Machine-learning estimates, not calculations

Formula; Method; Remark; Work of separation W_sep [J m-2]
Au(111)/corundum-structured Ga₂O₃(0001) stack; surrogate r²SCAN+rVV10; this method failed a lab check: a work of adhesion's change between two substrates; 0.84
hexagonal Hf₃Al₃C₅(0001) on a cubic Fe₃O₄(111) substrate; surrogate r²SCAN+rVV10; -; 2.76
cubic PbTiO₃(100) on a cubic InAs(100) substrate; surrogate r²SCAN+rVV10; -; 0.89
fcc Co(111) on a cubic KZnF₃(100) substrate; surrogate r²SCAN+rVV10; this method failed a lab check: work of separation; 1
Fd-3m ScNi2(111) on F-43m ZnTe(111)B; surrogate r²SCAN+rVV10; this method failed a lab check: work of separation; 2.04
cubic Nb₃Sn(100) on an orthorhombic Sc₂S₃(001) substrate; surrogate r²SCAN+rVV10; this method failed a lab check: work of separation; 1.87
hexagonal ZnO(10-10) on an orthorhombic ZnGeN₂(100) substrate; surrogate r²SCAN+rVV10; -; 3.16
fcc Pd(111) on a hexagonal Na₃As(0001) substrate; surrogate r²SCAN+rVV10; this method failed a lab check: work of separation; 1.37
hexagonal NdGa₂(0001) on a cubic MgS(100) substrate; surrogate r²SCAN+rVV10; this method failed a lab check: work of separation; 1.1
cementite-type Cr₃C(010) on a monoclinic SrGa₄O₇(110) substrate; surrogate r²SCAN+rVV10; this method failed a lab check: work of separation; 2.66
cubic ScPt₃(100) on an orthorhombic AuSn₄(010) substrate; surrogate r²SCAN+rVV10; -; 2.83
Be(0001)/Pd-ended PdCoO₂(0001) stack; surrogate r²SCAN+rVV10; this method has passed no lab check, and failed one on pairs that react; 5.49